triclinic As4 Cs15 Ge6 P9 (P-1, #2) by ML-HSE06 → optical permittivity ε_opt 5.20
triclinic K7 Mo3 O13 (P1, #1) by ML-r²SCAN+U and HSE06 → optical permittivity ε_opt 2.50
trigonal Ge1 S7 Sb4 (P-3m1, #164) by ML-r2SCAN → r2SCAN electronic dielectric constant 17.1
La3RhO6 (Cmc21) by ML-HSE06 → optical permittivity ε_opt 4.40
triclinic Bi16 Lu15 O48 Re1 (P1, #1) by ML-r2SCAN → r2SCAN electronic dielectric constant 5.24
monoclinic Fe1 Mg1 O6 Sn2 (C2/c, #15) by ML-r²SCAN+U and HSE06 → optical permittivity ε_opt 3.78
monoclinic Al1 Ga1 Ge2 S7 (P2_1/m, #11) by ML-r2SCAN → r2SCAN electronic dielectric constant 5.45
CsRb2Gd(PO4)2 (P-3m1) by ML-HSE06 → optical permittivity ε_opt 2.65
Ac10GdPbO16 (P3m1) by ML-HSE06, on the structure from r²SCAN → optical permittivity ε_opt 4.38
tetragonal La2 Mg1 O4 (I4/mmm, #139) by ML-r2SCAN → optical permittivity ε_opt 4.42
rhombohedral As8 Au1 In1 K2 (R3m, #160) by ML-r2SCAN → r2SCAN electronic dielectric constant 10.4
tetragonal Al2 S4 Te1 (I4/m, #87) by ML-HSE06 → optical permittivity ε_opt 6.31
monoclinic Co1 K3 O7 P1 V1 (P2_1, #4) by ML-HSE06 → optical permittivity ε_opt 2.67
tetragonal I2 Mo1 Ni2 O17 Pa2 (P4, #75) by ML-HSE06 → optical permittivity ε_opt 4.23
trigonal Hf1 Mg1 O6 Te1 (P312, #149) by ML-r2SCAN → r2SCAN electronic dielectric constant 3.70
trigonal As2 Pd3 S8 (P-3m1, #164) by ML-r2SCAN → optical permittivity ε_opt 6.63
tetragonal Ag1 B1 S2 (I-42d, #122) by ML-r²SCANh → optical permittivity ε_opt 6.63
monoclinic B5 H2 K3 O10 (C2, #5) by ML-r²SCANh → optical permittivity ε_opt 2.28
orthorhombic Ca1 Se1 Te1 Zn1 (Pmmm, #47) by ML-r²SCAN+rVV10 and HSE06 → optical permittivity ε_opt 6.81
monoclinic Ba1 Na4 O7 Ta1 Tl1 (C2/c, #15) by ML-HSE06 → optical permittivity ε_opt 3.58
orthorhombic As1 Cu1 Na2 (Cmcm, #63) by ML-HSE06 → optical permittivity ε_opt 8.3
NaSm3Tl7Cr7Ge8S28 (P42mc) by ML-HSE06 → optical permittivity ε_opt 7.64
Ba3Sr6Mg3As7P (Cmc21) by ML-HSEsol → optical permittivity ε_opt 7.51
trigonal O14 Rb3 V5 (P31m, #157) by ML-HSE06, on the structure from r²SCAN → optical permittivity ε_opt 3.65
ZnCr2S7 (P21) by ML-HSE06 → optical permittivity ε_opt 6.88
orthorhombic HfSe3 (hafnium triselenide) (Cmcm, #63) by ML-HSE06 → optical permittivity ε_opt 8.8
cubic Rb3AuO (rubidium auride oxide) (Pm-3m, #221) by ML-r2SCAN → r2SCAN electronic dielectric constant 4.20
trigonal Ca2PbO4 (calcium plumbate) (P-3, #147) by ML-PBEsol+U → optical permittivity ε_opt 4.47
HgCdS2 (I-42d) by ML-HSEsol → optical permittivity ε_opt 6.46
Rb3Lu2(AsO4)3 (P63mc) by ML-r2SCAN → r2SCAN electronic dielectric constant 2.82
hexagonal Ag2 Ba1 Cs6 O6 Sc2 (P6_3/mmc, #194) by ML-HSE06 → optical permittivity ε_opt 3.92
monoclinic Ba2 N1 Sb1 Zn1 (P2_1/m, #11) by ML-HSE06 → optical permittivity ε_opt 8.2